orthorhombic Ca6 N5 Ru1 in Cmcm; ML-r2SCAN and HSE06; static ε<sub>r</sub>: 15.1
triclinic C<sub>15</sub>H<sub>18</sub>N<sub>4</sub> in P-1; ML-r²SCAN; static ε<sub>r</sub>: 3.89
orthorhombic Mo1 N4 Y2 in Fddd; ML-r²SCAN; static ε<sub>r</sub>: 18.0
rhombohedral Ba1 Mg3 O12 Ti4 in R3; ML-r2SCANh; static ε<sub>r</sub>: 29.0